Within ML-r2SCAN on a learned potential's paths, Ni hopping between interstitial positions in Ga1 Mg2 Ni3 [R-3m] (path: the easiest) is found to have a diffusion barrier of 0.48 eV. Within ML-HSE06 on a learned potential's paths, In hopping between interstitial positions in Al1 As4 Ga2 In1 [P-43m] (ion charge: 3, path: the easiest) is found to have a diffusion barrier of 0.81 eV. Within ML-r2SCAN on a learned potential's paths, O migration by the vacancy mechanism in HfZr15O32 [P1] (charge: -2, path: the easiest) is found to have a diffusion barrier of 0.77 eV. N vacancy diffusion in C2 N1 Tb4 [R-3m] (path: the easiest) was studied in ML-r2SCAN on a learned potential's paths, where its diffusion barrier equals 2.66 eV. Al migration by the vacancy mechanism in Ta2AlC [P63/mmc] (path: the easiest) was studied in ML-r2SCAN on a learned potential's paths, where its diffusion barrier equals 0.68 eV. Within ML-r2SCAN on a learned potential's paths, Ni hopping between interstitial positions in B2 Mg1 Ni6 W3 [P1] (path: the easiest) is found to have a diffusion barrier of 0.57 eV. Y vacancy diffusion in Nb1 O4 Y1 [P2/c] (ion charge: 3, path: the easiest) was studied in ML-r2SCAN on a learned potential's paths, where its diffusion barrier equals 2.62 eV. Within ML-r2SCAN on a learned potential's paths, Cr migration by the vacancy mechanism in Cr3Ge [P63/mmc] (path: the easiest) is found to have a diffusion barrier of 0.99 eV.